| Formula | Space group | Case | Theory | Remark | Result |
|---|---|---|---|---|---|
| SrHo4MnGa14Rh2 | P4/nmm | - | ML-r2SCAN | - | electron-phonon resistivity at 300 K 43 uOhm cm |
| interface of potassium niobate with strontium hafnate, strained to Ba₀.₅Sr₀.₅TiO₃ (001) | - | - | an ML model of a dielectric-dependent hybrid + spin-orbit coupling | this method failed a lab check | conduction band discontinuity ΔEc (positive if higher in SrHfO₃) 3.1 eV |
| Ba₂NiP₃ | P2₁/c, No. 14 | (100) facet | ML-r2SCAN+rVV10 | - | E_vac − EF 2.5 eV |
| monolayer WSSe (S side down) on TiS2 | - | - | ML-r2SCAN+rVV10 | - | unrelaxed separation energy per unit area 0.3 J m⁻² |
| P-3m1 SrMg2Sb2(0001) on Fm-3m BaS(100) | - | - | ML-r2SCAN+rVV10 | this method failed a lab check | ideal work of separation (W_sep) 0.7 J m⁻² |
| F-43m SiC(111)B on Cmcm BaPd(010) | - | - | ML-r2SCAN+rVV10 | this method failed a lab check | ideal work of separation (W_sep) 2.2 J m⁻² |
| lithium thioantimonate | I-42m, No. 121 | at 300 K | ML-r2SCAN+rVV10 | - | κL (isotopically pure) 6 W m-1 K-1 |
| Sr3RhSbO7 | I4mm | - | ML-r2SCAN+U | without LO-TO splitting | highest optical phonon frequency at Γ 742 cm-1 |
| diplatinum silicide (101) deposited on MgSe₂(100) | - | - | ML-r2SCAN+rVV10 with HSE06 band edges | this method failed a lab check | electron injection barrier 1.7 eV |
| K₂ZnV₂O₇ | P4₂/mnm, No. 136 | (110) facet | ML-r2SCAN+rVV10 | - | VBM depth below vacuum 6.0 eV |
| nickel monoboride (010)/disilicon dinitride oxide (110) junction | - | - | ML-r2SCAN+rVV10 | this method failed a lab check | ideal work of separation (W_sep) 1.5 J m⁻² |
| SrInGa2CuF11 | C2221 | - | ML-r2SCAN | - | electron effective mass 17 m_e |